# Predictions of a model fitted to DFT (not first-principles results)

Ba5Sn2O9 (space group C2/m, #12), (10-1) face, from the bulk band edges; ML-HSE06 hybrid DFT; VBM depth below vacuum: 4.60 eV
glassy Se-Sb-As (23 at.% Sb and 13 at.% As, balance Se); ML-r2SCAN+rVV10 (remark: a learned potential made the glass); density: 4.92 g/cc